Q: What does ML-r²SCAN give for Pt3P [P63/mcm]?
A: The universal anisotropy index is 1.6.